Machine-learning estimates

When amorphous Si0.58Al0.3Ti0.07Hf0.05O1.85 is calculated with ML-r2SCAN+rVV10 (remark: a learned potential made the glass), the Young's modulus (Y) is 81 GPa.
We ran ML-r2SCAN+rVV10 on amorphous Se0.45Ge0.2Sb0.2Te0.15 (remark: a learned potential made the glass) and found that its Young's modulus (Y) is 19.8 GPa.
When amorphous Cr58Co28Ta14 is calculated with ML-r2SCAN meta-GGA (remark: a learned potential made the glass; the modulus is about 15% above a fully relaxed glass's), the Young's modulus (Y) is 137 GPa.
We ran ML-r2SCAN+rVV10 on amorphous Sb0.47Se0.35Bi0.12S0.06 (remark: a learned potential made the glass) and found that its Young's modulus (Y) is 24.8 GPa.
When amorphous Al0.8Ti0.2Ox is calculated with ML-r2SCAN+rVV10 (remark: a learned potential made the glass), the Young's modulus (Y) is 156 GPa.
When amorphous Ca56Bi44 oxide is calculated with ML-r2SCAN+rVV10 (remark: a learned potential made the glass), the Young's modulus (Y) is 50.1 GPa.
When amorphous Te0.57As0.22Ge0.21 is calculated with ML-r2SCAN+rVV10 (remark: a learned potential made the glass), the Young's modulus (Y) is 21.1 GPa.
When amorphous Zr0.56Mo0.2N0.15H0.09 (density 2.138 g/cm³) is calculated with ML-r2SCAN+rVV10 (remark: a learned potential made the glass), the Young's modulus (Y) is 116 GPa.